1. CsCl (100) (Pm-3m)/Si2N2O (110) (Cmc21): ML-r²SCAN+rVV10 (remark: this method failed a lab check) work of separation 0.85 J/m²
2. Ag3IBr2 (space group Imm2): ML-r²SCAN+rVV10 energy of formation -0.34 eV/atom